formula, space group, functional, remark, result
interface between crystalline Mo3Ru and a-ZrO2, -, ML-DFT-r2SCAN, a learned potential made the glass; this method failed a lab check, WF_eff 4.07 eV
RbHgSbSe3, "P21/c, no. 14", ML-r2SCAN+rVV10, without LO-TO splitting, highest Γ-point phonon frequency 231 cm^-1
"In0.25Al0.125Ga0.625As/AlP0.1875As0.8125, pseudomorphic on GaAs(110)", -, ML-HSE06 + spin-orbit coupling, this method failed a lab check, valence band step from the second layer to the first layer 0.71 eV
BaScCuSe3, "Cmcm, no. 63", ML-DFT-r2SCAN, -, electronic part of the relative permittivity at the r²SCAN level 7.79